Surrogate-model predictions

With surrogate r2SCAN+rVV10, we obtain for a hexagonal SrPd5(11-21)/α2-Ti3Al(0001) junction a work of interfacial separation of 4.15 J/m2.
With surrogate r2SCAN+rVV10, we obtain for an orthorhombic PtGe2(010)/hexagonal Ta2AlC(0001) junction a work of interfacial separation of 3.62 J/m2.
Calculations on a rhombohedral KErS2(10-14)/tetragonal BaHfN2(001) junction with surrogate r2SCAN+rVV10 yield a work of interfacial separation of 1 J/m2.
Calculations on Pm-3m Sc3InN(110) on Cmce P(010) with surrogate r2SCAN+rVV10 (remark: this method failed a lab check: work of separation) yield a work of interfacial separation of 1.73 J/m2.
With surrogate r2SCAN+rVV10, we obtain for a tetragonal W2B(101)/zircon-type HfSiO4(101) junction (remark: this method failed a lab check: work of separation) a work of interfacial separation of 2.01 J/m2.
Calculations on the Tl(0001)/Fe2P-type Pd2Si(11−21) interface with surrogate r2SCAN+rVV10 (remark: this method has passed no lab check, and failed one on pairs that react) yield a work of separation (WoS) of 1.51 J/m2.
With surrogate r2SCAN+rVV10, we obtain for P3221 SiO2(01-11) on Fm-3m Mg2Sn(111) a work of interfacial separation of 1.25 J/m2.
Calculations on a hexagonal NdGa2(0001)/TiSi2(010) (Cmcm) junction with surrogate r2SCAN+rVV10 yield a work of interfacial separation of 3.14 J/m2.
Calculations on a rutile RuO2(100)/orthorhombic FeSe2(001) junction with surrogate r2SCAN+rVV10 (remark: this method failed a lab check: work of separation) yield a work of interfacial separation of 1.21 J/m2.
Calculations on a fcc Rh(111)/tetragonal ZnCN2(110) junction with surrogate r2SCAN+rVV10 (remark: this method failed a lab check: work of separation) yield a work of interfacial separation of 1.15 J/m2.
With surrogate r2SCAN+rVV10, we obtain for a hexagonal NbN(10-12)/monoclinic BiSe2(100) junction (remark: this method failed a lab check: work of separation) a work of interfacial separation of 3.32 J/m2.
Calculations on a hexagonal Ti2InN(0001)/trigonal Pr2O2Se(01-11) junction with surrogate r2SCAN+rVV10 (remark: this method failed a lab check: work of separation) yield a work of interfacial separation of 2.12 J/m2.